Predictions of a model fitted to DFT for possibly hypothetical materials (not simulated directly)

Ge₀.₀₃₁₂₅Si₀.₉₆₈₇₅–Si₀.₈₁₂₅Ge₀.₀₆₂₅Sn₀.₁₂₅ heterointerface on a (001) Si₀.₂₅Ge₀.₇₅ substrate
functional: ML-HSE06+SOC
remark: this method failed a lab check
electron barrier from the first layer into the second: 0.32 eV

amorphous Ge19S7Te74
functional: ML-r2SCAN+rVV10
remark: a learned potential made the glass
formation energy: 0.06 eV/atom

amorphous Si68Ta24La8 oxynitride with 35% N
functional: ML-r²SCAN
remark: a learned potential made the glass
predicted gap with tail states: 2.52 eV

Co₂Si on top of AlGaSb₂(001)
functional: ML-r²SCAN
interface energy: 1.31 J/m²

Ga(010) on orthorhombic perovskite-structured LaScO₃(001)
functional: ML-r2SCAN+rVV10 with HSE06 band edges
electron barrier: 2.17 eV

Ti₃Pt₅ on top of BAs(110)
functional: ML-r²SCAN
interface energy: 1.31 J/m²

As₃GeS₂Sc₅ [P2₁, no. 4]
functional: ML-HSE
predicted band gap: 0.00 eV

Al₂GeO₆Sr [P312, no. 149], Ge on the Al site
functional: ML-HSE
remark: further charges may be stable
transition level above valence band (+1/0): 5.13 eV

InSiPSe [P63mc], Al on Si's site, in the growth that favours it most
functional: ML-r2SCAN+rVV10 with HSE06 band edges
remark: further charges may be stable
formation energy with Fermi level in mid gap: 0.46 eV

A15 Mo, single bismuth impurity atom
functional: ML-r²SCAN
heat of solution from its element: 1.96 eV

Ta(100)–BiOI monolayer interface
functional: ML-r2SCAN+rVV10 with HSE06 band edges
remark: this method failed a lab check
electron barrier: -0.71 eV

Ca6Mg3In [I4/m]
functional: ML-r²SCAN
energy of formation: -0.15 eV/atom

Mo₂TaTe₆ [C2/m, no. 12]
functional: ML-r2SCAN+rVV10
energy of formation: -0.32 eV/atom

amorphous Si₂₉Se₇₁
functional: an ML model of a learned potential
density: 3.12 g/cm³

Bi₂S₂Se [R-3m, no. 166], at T = 300 K
functional: ML-r2SCAN+rVV10
isotopically pure lattice thermal conductivity: 2.57 W/(m K)

Al₂BaS₄ [Pnma, no. 62], Ba diffusing interstitially, ion charge: 2, path: the easiest
functional: ML-r2SCAN on a learned potential's paths
migration barrier: 1.28 eV

Ac₂Cl₃F₃ [P-3c1, no. 165], at T = 300 K
functional: ML-r²SCAN
isotopically pure lattice thermal conductivity: 1.81 W/(m K)

CrDyO₄ [I4₁/amd, no. 141]
functional: ML-r²SCAN
shear modulus: 50 GPa

AuNO₂Zn₂ [P-1, no. 2]
functional: ML-r²SCAN
mean electron mass: 0.61 m_e

amorphous Ge₁₂Si₅Se₈₃
functional: an ML model of a learned potential
density: 3.86 g/cm³

amorphous Ga₅Se₉₅
functional: ML-r2SCAN with HSE06's shift
remark: a learned potential made the glass; this method failed a lab check
predicted Tauc gap: 1.40 eV

CaGe₂O₁₄PtSr₇ [P2₁/m, no. 11]
functional: ML-r²SCAN
electronic permittivity: 3.67

K₃O₁₈Rh₂Ru₉ (221) surface [Pm-3, no. 200]
functional: ML-r²SCAN
surface energy: 1.27 J/m2

P₀.₉Mg₀.₁O₂.₃₅/4H-SiC heterojunction
functional: ML-r2SCAN with hybrid band edges
remark: a learned potential made the glass; this method failed a lab check
electron barrier: 4.65 eV